Machine-learning estimates for real and hypothetical materials (not calculations):

Q: What does ML-r2SCAN, from the Fermi surface give for Sc2ZnAl8 [P4/mmm]?
A: The mean plasma frequency is 5.1 eV.